Provenance: each value below was estimated by a machine-learned model emulating the named method, and none was calculated or measured. Some random noise has been added.

For a system consisting of silicon with Zr occupying one Si site sitting right next to Zr on the Si sublattice (remark: all defects neutral), the surrogate HSE06 defect-pair binding energy is 2.2 eV.
As for the Ag_i defect and Na on the Si sublattice in adjacent positions in the SiGe, ordered as zinc blende (the real alloy is random) lattice, the neutral binding energy (referenced to the two isolated neutral defects, positive if pairing is favoured) with surrogate HSE06 comes out at 2.9 eV.
Here the neutral-pair binding energy for an extra Pd atom between lattice sites adjacent to an interstitial Mn atom in silicon is given by surrogate HSE06 as 1.0 eV.
Using surrogate HSE06, we find that the pair stabilization energy (energy saved by combining two neutral defects into a neutral complex) for silicon with one Ni atom in an interstitial position sitting right next to an extra W atom between lattice sites is 1.2 eV.
Note that the surrogate HSE06 pair binding strength (energy by which the neutral pair lies below its separate neutral constituents) for a single Ga atom replacing Ge and an interstitial Ag atom side by side in SiGe, ordered as zinc blende (the real alloy is random) is about 1.2 eV.
The short answer is that the surrogate HSE06 neutral binding energy (referenced to the two isolated neutral defects, positive if pairing is favoured) for a pair of adjacent defects in SiGe, ordered as zinc blende (the real alloy is random) comprising the Zr_Ge substitutional defect and O occupying one Si site is 3.5 eV.
Based on surrogate HSE06, the sequential binding energy (energy with which the preformed neutral cluster holds one further neutral interstitial) for an extra Ag atom between lattice sites added to a vacant site bordered by two S in substitutional positions in Si is estimated at 3.6 eV.
The entry for a complex of a vacancy and the Ba_Si substitutional defect at nearest-neighbour separation in Si records the surrogate HSE06 binding energy (neutral pair relative to its separate neutral parts, positive if bound) as 3.07 eV.
We report the surrogate HSE06 total complex binding energy (summed formation energies of the neutral constituents minus that of the neutral cluster) for a vacancy whose nearest neighbours include one Se and two N in Si (Fd-3m) as about 7.62 eV.
Question: For the Hf interstitial immediately neighbouring interstitial Ta in Ge (Fd-3m), what is the pair binding energy (energy of the isolated neutral defects minus that of the neutral pair) in surrogate HSE06? Answer: about 1.9 eV.
In surrogate HSE06, the neutral-state binding energy associated with Mo at a site normally held by Ge adjacent to the Hf-on-Ge substitution in Ge is 1.5 eV.
The entry for an interstitial F atom added to a vacancy with four Sn on neighbouring lattice sites in Ge (remark: all defects neutral) records the surrogate HSE06 binding energy of the added interstitial as about 1.3 eV.
As for the Sb3V cluster in Si with one S atom in an interstitial position attached (remark: all defects neutral), the binding energy of the added interstitial with surrogate HSE06 comes out at 2.1 eV.
The surrogate HSE06 number for the incremental interstitial binding energy of an extra S atom between lattice sites added to a cluster of four Sn substituted next to a vacancy in Si (remark: all defects neutral) is 2.9 eV.
